1. CSrSn3 (space group Cmcm): ML-r2SCAN meta-GGA daylight transmittance of a 10 nm film 25 %
2. Cd4MgTe5 (space group R3m): ML-r²SCAN+rVV10 and r²SCAN max. longitudinal piezo voltage constant g 37 mV m/N